Machine-learning estimates, not calculations

- ZrO2 (P42/nmc), Ge migration by the interstitial mechanism, tetragonal, charge +4: surrogate r²SCAN migration barrier 2.4 eV
- monoclinic IGZO (P2/m, #10), silver–fluorine defect pair (Ag_{Zn}–F_{O}), chemically ordered alloy: estimated HSE06 (remark: shallow levels aren't counted) (+/0) defect level above the top of the valence band 0.59 eV
- 3C-silicon carbide (F-43m, #216), indium–oxygen defect pair (In_{C}–O_{Si}): estimated HSE06 E_bind (neutral defects, positive means attraction) 3.33 eV
- zinc-blende InP (F-43m), vacancy of In next to interstitial Cr: ML-HSE06 E_bind (V_{In}′ + Cr_{i}^• ⇌ (V_{In}-Cr_{i})^×, positive means attraction) 2.33 eV
- α-gallium(III) nitride, tellurium–hydrogen defect pair (Te_{N}–H_{i}): estimated HSE06 E_bind (neutral defects, positive means attraction) 1.75 eV
- alpha-stannous oxide (P4/nmm, #129), lanthanum–zinc defect pair (La_{Sn}–Zn_{Sn}): surrogate HSE06 (remark: shallow levels aren't counted) acceptor ionization energy (0/-) 0.26 eV
- alpha-Al2O3 (R-3c), Ge on Al's site next to interstitial C: ML-estimated HSE06 E_bind (Ge_{Al}^• + C_{i}^× ⇌ (Ge_{Al}-C_{i})^•, positive means attraction) 0.51 eV
- bixbyite indium(III) oxide, niobium–chlorine defect pair (Nb_{In}–Cl_{i}): ML-HSE06 E_bind (Nb_{In}^•• + Cl_{i}^• ⇌ (Nb_{In}-Cl_{i})^•••, positive means attraction) -0.54 eV
- cubic BAs (F-43m), interstitial Be next to interstitial Mn: ML-estimated HSE06 E_bind (Be_{i}^× + Mn_{i}^• ⇌ (Be_{i}-Mn_{i})^•, positive means attraction) 0.67 eV
- zircon-type ZrSiO4, calcium–vacancy defect pair (Ca_{Si}–V_{Zr}): ML-estimated HSE06 (remark: shallow levels aren't counted) (+/0) defect level above the top of the valence band 0.91 eV
- monoclinic ordered Hf0.5Zr0.5O2 (Pc, #7), iron–scandium defect pair (Fe_{Hf}–Sc_{Hf}), chemically ordered alloy: ML-predicted HSE06 E_bind (Fe_{Hf}^• + Sc_{Hf}^× ⇌ (Fe_{Hf}-Sc_{Hf})^•, positive means attraction) 0.32 eV
- B4 zinc(II) oxide, scandium–zinc defect pair (Sc_{Zn}–Zn_{i}): ML-HSE06 (remark: shallow levels aren't counted) (3+/+) defect level below the bottom of the conduction band 0.33 eV
- α-quartz SiO2 (P3221), Ga on Si's site next to Sn on Si's site: ML-estimated HSE06 E_bind (Ga_{Si}^× + Sn_{Si}^× ⇌ (Ga_{Si}-Sn_{Si})^×, positive means attraction) 0.15 eV
- diamond-cubic silicon (Fd-3m, #227), vacancy-mediated hydrogen diffusion on the silicon sublattice, q=+1: ML-estimated r²SCAN migration barrier 1.65 eV
- baddeleyite-type hafnia, indium–vacancy defect pair (In_{Hf}–V_{Hf}): ML-HSE06 E_bind (n-type limit, E_F = E_c, positive means attraction) -0.66 eV
- diamond-cubic germanium, tantalum–cobalt defect pair (Ta_{Ge}–Co_{i}): surrogate HSE06 E_bind (neutral defects, positive means attraction) 0.05 eV
- CuAu-I ordered InGaAs2 (P-4m2), Ca on Ga's site next to Ca on Ga's site, an ordered alloy: ML-HSE06 E_bind (n-type limit, E_F = E_c, positive means attraction) -0.43 eV
- hexagonal lanthana (P-3m1, #164), carbon–strontium defect pair (C_{O}–Sr_{La}): ML-estimated HSE06 (remark: shallow levels aren't counted) (2-/3-) defect level below the bottom of the conduction band 1.38 eV
- rhombohedral perovskite LAO, silver–hafnium defect pair (Ag_{Al}–Hf_{Al}): ML-predicted HSE06 (remark: shallow levels aren't counted) (+/0) defect level above the top of the valence band 0.85 eV
- rutile stannic oxide (P4_2/mnm, #136), chlorine–gallium defect pair (Cl_{O}–Ga_{Sn}): ML-predicted HSE06 E_bind (Cl_{O}^•• + Ga_{Sn}^• ⇌ (Cl_{O}-Ga_{Sn})^•••, positive means attraction) 0.92 eV
- zinc-blende SiGe (F-43m), interstitial Cu next to interstitial K, an ordered alloy: estimated HSE06 E_bind (p-type limit, E_F = E_v, positive means attraction) -0.09 eV
- zinc-blende gallium(III) arsenide, selenium–vacancy defect pair (Se_{As}–V_{Ga}): estimated HSE06 E_bind (Se_{As}^• + V_{Ga}′ ⇌ (Se_{As}-V_{Ga})^×, positive means attraction) 0.93 eV
- beta-gallium(III) oxide (C2/m, #12), calcium–strontium defect pair (Ca_{Ga}–Sr_{Ga}): estimated HSE06 (remark: shallow levels aren't counted) acceptor ionization energy (0/-) 1.06 eV
- rutile germania, carbon–titanium defect pair (C_{O}–Ti_{Ge}): ML-estimated HSE06 (remark: shallow levels aren't counted) (0/-) defect level below the bottom of the conduction band 1.35 eV